Surrogate-model predictions for possibly hypothetical materials (not first-principles results)

α-In2Se3 monolayer (octahedral indium down) in contact with rhenium(0001) by ML-r²SCAN+rVV10 -> unrelaxed interfacial cleavage energy 2.92 J/m²
glassy Mg/Nb-doped Ta2O5 (18 cation % Mg and 6 cation % Nb) by ML-r²SCAN+rVV10 (remark: a learned potential made the glass) -> ΔE_f -3.03 eV per atom
Au2O3 (Fdd2), H at an interstitial site by ML-DD-RSH-CAM (remark: further charges may be stable) -> (+1/0) CTL above the VBM 2.15 eV
Cs7(CN)I6 (R3) by ML-r2SCAN -> formation energy from the elements -1.43 eV per atom
Rb2Co10GeSeS17 (Imma) by ML-r²SCAN+rVV10 -> orientation-averaged linear expansion coefficient α(300 K) 10.1 ppm/°C
V2FeRh4Sb (P4/mmm), (001) surface by ML-r2SCAN -> work function 4.43 eV
glassy gallium-tellurium-selenium (17 at.% Ga, 47 at.% Te and 36 at.% Se) by ML-r²SCAN+rVV10 (remark: a learned potential made the glass) -> ΔE_f -0.16 eV per atom
glassy (Ba0.64Sr0.36)O by ML-r²SCAN with HSE06's shift (remark: a learned potential made the glass; this method failed a lab check) -> predicted Tauc optical gap 3.41 eV
SrGe2VO7 (C2), Ru at an interstitial site, in the growth limit that most favours this defect by ML-r²SCAN with HSE06 band edges (remark: further charges may be stable) -> midgap formation energy 3.16 eV
SrCu2P2 (I4/mmm), neutral missing Cu atom, Cu-rich conditions by ML-r2SCAN -> formation enthalpy 0.28 eV
glassy titanium-antimony-selenium (29 at.% Ti, 31 at.% Sb and 40 at.% Se) by ML-r²SCAN+rVV10 (remark: a learned potential made the glass) -> volumetric mass density 5.23 g cm⁻³
CsAcSnSe3 (P21/m), Cs-on-Sn antisite by ML-r²SCAN+rVV10 with HSE06 band edges (remark: further charges may be stable) -> (0/−1) CTL above the VBM 0.41 eV